Machine-learning estimates, not calculations

crystal & theory & remark & work of separation W$_{sep}$ [J m-2] \\
\hline
I4/mcm Hf2Ge(211) on P6/mmm TiB2(10-12) & ML-estimated r2SCAN+rVV10 & - & 4.3 \\
R-3m Pt3Te4(0001) on P2/c MgWO4(010) & ML-estimated r2SCAN+rVV10 & this method failed a lab check: work of separation & 0.3 \\
Pm-3m Sc3InN(110) on Fm-3m Cu(111) & ML-estimated r2SCAN+rVV10 & - & 2.3 \\
inverse perovskite Ti$_3$InN(100) deposited on orthorhombic V$_3$B$_4$(110) & ML-estimated r2SCAN+rVV10 & - & 4.8 \\